Values estimated by a neural network for real and hypothetical materials (not calculations).

When the 1L Sb$_{2}$Te$_{3}$/VN(100) interface is calculated with ML-r2SCAN+rVV10 with HSE06 band edges (remark: this method failed a lab check), the electron injection barrier is -0.3 eV. We ran ML-r2SCAN on orthorhombic Ti$_{8}$BeB$_{15}$ [Imm2, No. 44] and found that its modulus of rigidity is 249 GPa. When orthorhombic Ta$_{5}$CrW$_{6}$ [Immm, No. 71] is calculated with ML-r2SCAN, the plasma energy ħω_p is 6.2 eV. When hexagonal ThIrSb (10$\bar{1}$0) [P6$_{3}$mc, No. 186] is calculated with ML-r2SCAN, the specific surface energy is 1.1 J m-2. We ran ML-r2SCAN+rVV10 on orthorhombic CaTh$_{3}$N$_{4}$ [Cmmm, No. 65] and found that its predicted energy gap is 0.0 eV. We ran ML-r2SCAN on orthorhombic MgCdAs$_{4}$ (100) [P222$_{1}$, No. 17] and found that its E$_{vac}$ − E$_{VBM}$ is 4.7 eV. When trigonal Ti$_{2}$V$_{3}$Mo$_{4}$ (10$\bar{1}$2) [P$\bar{3}$m1, No. 164] is calculated with ML-r2SCAN+rVV10, the specific surface energy is 3.0 J m-2. When C17H20O [Cc] is calculated with ML-r2SCAN+rVV10, the predicted energy gap is 3.5 eV. We ran ML-r2SCAN on cubic ThAs$_{2}$O$_{7}$ [Pa$\bar{3}$, No. 205] and found that its predicted energy gap is 4.9 eV. We ran ML-PBE0 on cubic CaSrGaTaO$_{6}$ [F$\bar{4}$3m, No. 216] (remark: without LO-TO splitting) and found that its ω$_{max}$(Γ) is 888 cm⁻¹. We ran ML-r2SCAN+rVV10 on a-In$_{21}$Se$_{58}$Ti$_{21}$ (remark: a learned potential made the glass) and found that its Young's modulus E is 40 GPa. When rhombohedral Cu$_{3}$Zn(OH)$_{6}$Br$_{2}$ [R$\bar{3}$m, No. 166] is calculated with ML-r2SCAN+U, the predicted energy gap is 1.9 eV. We ran ML-r2SCAN on rhombohedral GaZr$_{2}$(PO$_{4}$)$_{3}$ [R$\bar{3}$c, No. 167] and found that its hole mass is 5 m_0. We ran ML-r2SCAN on orthorhombic KLi(GaH$_{4}$)$_{2}$ [Cmc2$_{1}$, No. 36] and found that its average electron effective mass is 0.7 m_0. We ran ML-r2SCAN on a dilute solid solution of gallium in hexagonal Ru [P6$_{3}$/mmc, No. 194] and found that its solution energy E$_{sol}$ (elemental solute reference) is -0.1 eV. We ran ML-r2SCAN with HSE06 band edges on Hf2Au on Cd2SeTe(001) (remark: this method failed a lab check) and found that its electron injection barrier is -0.1 eV.